ML-r2SCAN predicts that an amorphous SiO2–HfO2 dielectric stack incorporating a layer of La–Yb–O with cation fractions of 50% La and 50% Yb (remark: a learned potential made the glass; this method failed a lab check; the HfO2 is largely crystalline) has a shift in threshold voltage of -0.47 V. ML-r²SCAN+rVV10 predicts that a (100)-oriented NbCs3Te4 surface in Pnma, No. 62 has a surface energy σ of 0.2 J m⁻². ML-r2SCAN gives the H impurity in Al at T = 900 K a GB segregation free energy of -0.2 eV. ML-r2SCAN gives MgBi2Se4 in Imma, No. 74 a static k value of 60. ML-r²SCAN+rVV10 predicts that a-Ti15.3Nb14.2B4.4O52.9N13.2 (remark: a learned potential made the glass) has a material density of 4.3 g/cm3. ML-r2SCAN gives the (Ga_Ir + Ir_Ga) defect complex in GaIrNb in P-6m2, No. 187 (charge: 0) a formation energy of a close antisite pair of 1.2 eV. ML-r2SCAN gives an amorphous SiO2–HfO2 dielectric stack incorporating a layer of B–Pm–O with cation fractions of 75% B and 25% Pm (remark: a learned potential made the glass; this method failed a lab check; the HfO2 is largely crystalline) a shift in threshold voltage of -0.29 V. ML-r²SCAN+rVV10 gives amorphous Si55W31Mn14 oxide (remark: a learned potential made the glass) a modulus of elasticity of 48 GPa. ML-r2SCAN predicts that a neutral Mn vacancy defect in Bi5Al7Mn3Zr3 in P63/mmc, No. 194 (Mn-rich) has an E_f of 0.5 eV. ML-r²SCAN+rVV10 predicts that Ca4B4Y4TeSe2 in Cm, No. 8 has an estimated E_gap of 0.0 eV. ML-r2SCAN predicts that HgBe4TeSe3 in Pmmm has an estimated E_gap of 0.7 eV. an ML model of the study of adsorption in HSE06+D4 (starting from r²SCAN's structures) gives a (011)-oriented ZnPt surface in Pnma, No. 62 an E_ads of H2O (HSE06+D4) of -0.6 eV. an ML model of a learned potential gives amorphous Ta51Sb29Mg20 oxide a mass density ρm of 5.7 g/cm3. ML-r2SCAN predicts that a (20-21)-oriented CuLaGe surface in P-6m2, No. 187 has a workfunction of 3.2 eV. ML-r2SCAN gives the (Co_Np + Np_Co) defect complex in NpCoO3F2 in P21/m, No. 11 (charge: 0) a formation energy of a close antisite pair of 3.0 eV. ML-r2SCAN gives AmZnCsS3 in Cmcm, No. 63 a bulk elastic modulus of 28 GPa.